These notes report only estimates from a machine-learned model of what the named methods would give, not calculations or measurements. Some random noise has been added.

Going by estimated r2SCAN+rVV10, the relaxed work of separation (impurity left on the energetically preferred surface) for Cu(111) deposited over an amount of O equivalent to 0.17 ML on B-ended aluminium diboride-type ZrB2(0001) (remark: this method has passed no lab check, and failed one on pairs that react) should be 3.1 J/m2.
With estimated r2SCAN, the work of separation for the Sb(0001)/AlN(11-20) (wurtzite structure) boundary decorated with 3.7 atoms/nm² of H (remark: not checked against measurements) is about 0.2 J/m².
Within the estimated r2SCAN approximation, the relaxed adhesion energy (work per area to split the interface, minimized over which surface keeps the impurity) for the Mo(110)/TaN-ended ε-Fe2N-type Ta2N(10-11) interface with Cl impurities at 3.5e14 cm⁻² (remark: not checked against measurements) takes the value 1.14 J/m².
Next is the interface between RuAl(110) and aluminium diboride-type ScB2(10-11) containing 6.0e14 atoms/cm² of N (remark: not checked against measurements), where estimated r2SCAN puts the work of separation after relaxation at about 2.7 J/m².
The estimated r2SCAN+rVV10 data give the relaxed separation energy per unit area for Hf(0001) on ZrO2(210) (polar orthorhombic hafnia structure) with an amount of Mg equivalent to 0.58 ML trapped beneath the film (remark: this method failed a lab check: a work of adhesion's change between two substrates) as 1.9 J/m².
This section concerns the Mo(110)/Ni2Si(100) (Co2Si structure) interface with N at 2/3 monolayer coverage (remark: not checked against measurements), whose work of separation (relaxed, with the impurity staying on whichever surface gives the lower energy) in estimated r2SCAN is 2.1 J/m².
In the estimated r2SCAN description of the Ir(111)/antifluorite-type Na2O(111) junction incorporating a sheet density of 1.2e15 S atoms per cm² (remark: not checked against measurements), the interfacial work of separation (both surfaces relaxed, impurity retained by the one that binds it more strongly) is 0.6 J/m².
The relaxed separation work obtained with estimated r2SCAN+rVV10 for an interface holding Cl at a coverage of 0.44 ML between Au(111) and Co2Si-type Ni2Si(210) (remark: this method has passed no lab check, and failed one on pairs that react) is 0.40 J/m².
The predicted work of separation (relaxed, with the impurity staying on whichever surface gives the lower energy) for Mo(110)/Ni2Si(100) (Co2Si structure) with 9.0 atoms of Cl per square nanometre between film and substrate (remark: this method has passed no lab check, and failed one on pairs that react), using estimated r2SCAN+rVV10, is about 0.6 J/m2.
For the relaxed work of separation for the Cu(001)/VSi-ended A15-type V3Si(001) interface with C at an areal density of 12.6 nm^-2 (remark: not checked against measurements), the estimated r2SCAN value is 1.75 J/m².
The entry for the Sc(0001)/TaN-ended ε-Fe2N-type Ta2N(11-21) interface with H at 3/4 monolayer coverage (remark: this method has passed no lab check, and failed one on pairs that react) records the estimated r2SCAN+rVV10 relaxed adhesion energy (work per area to split the interface, minimized over which surface keeps the impurity) as 3.2 J/m².
Within the estimated r2SCAN approximation, the film-substrate work of separation (including relaxation, with the impurity remaining on the surface where it is more stable) for Mo-ended Mo2B(001) (CuAl2 structure) covered first with N impurities at 6.0e14 cm⁻² and then with In(101) (remark: not checked against measurements) takes the value about 1.0 J/m².
